{"formula": "Ti3Pd/amorphous Al2O3 interface, with 4.5 interfacial O atoms per nm²", "xc": "ML-r²SCAN", "remark": "a learned potential made the glass", "unrelaxed work of separation [J/m²]": 2.95}
{"formula": "tetragonal Ca2SiS4", "sg": "P-4", "xc": "ML-r2SCAN+rVV10", "shear modulus [GPa]": 19.2}
{"formula": "a-SbS (atomic ratio Sb:S = 72:28)", "xc": "ML-r2SCAN+rVV10", "remark": "a learned potential made the glass", "Young's modulus [GPa]": 27.8}
{"formula": "Rh", "sg": "Fm-3m", "case": "dilute Zr solute", "xc": "ML-r²SCAN", "heat of solution from its element [eV]": -2.34}
{"formula": "Sr24As28Te27", "sg": "Aea2", "xc": "ML-HSE06", "estimated band gap [eV]": 0.84}
{"formula": "monoclinic C12H6N4O2Zn", "sg": "Pc", "xc": "ML-r²SCAN", "electronic permittivity by r2SCAN": 3.11}
{"formula": "K2HgSiO4", "sg": "Cm", "xc": "ML-HSE06", "estimated band gap [eV]": 3.36}
{"formula": "interface of InAs with In0.4375Al0.5625As0.8125Sb0.1875, pseudomorphic on GaSb(001)", "xc": "ML-HSE06 with spin–orbit coupling", "remark": "this method failed a lab check", "electron barrier from the first layer into the second [eV]": 0.71}
{"formula": "orthorhombic YF3", "sg": "Pnma", "case": "Y-site Zr", "xc": "ML-HSE06", "remark": "further charges may be stable", "transition level above valence band (+1/0) [eV]": 7.44}
{"formula": "Ca3Ru on amorphous Al2O3", "xc": "ML-r²SCAN", "remark": "a learned potential made the glass", "unrelaxed work of separation [J/m²]": 2.49}
{"formula": "orthorhombic CoScZrO5", "sg": "Pbca", "xc": "ML-r2SCAN+U", "remark": "without LO-TO splitting", "highest zone-center phonon [cm-1]": 757}
{"formula": "tetragonal Mn6Cr3FeAs7", "sg": "P4mm", "xc": "ML-r2SCAN+rVV10", "estimated band gap [eV]": 0.00}